Learned estimates of DFT results for known or invented materials (not first-principles results).

Calculations on Ni migration by the vacancy mechanism in Mn2InFe4NiO11 (P1) (charge: 2, path: the easiest) with ML-HSE06 on a learned potential's paths yield a diffusion barrier of 1.57 eV. Calculations on Ba7Nb8ZnSb8O48 (C2/c, No. 15) with ML-hybrid DFT (HSE06) yield a predicted electronic band gap of 4.51 eV. Calculations on the diamond-structured C(110)–Pt(001) interface with ML-r2SCAN+rVV10 (remark: this method failed a lab check) yield a work of separation W_sep of 4.66 J m-2. Calculations on Nb0.93Y0.07O1.71N0.48 glass with ML-DFT (r2SCAN) (remark: a learned potential made the glass) yield an ε_s of 28.4.